Estimated by a model fitted to DFT

crystal & symmetry & case & functional & Fermi-level-dependent binding energy at the host's own trapped hole's level [eV] \\
\hline
monoclinic HfO2 & P21/c & Sc on Hf's site next to interstitial Ni & ML-predicted HSE06 & 0.56 \\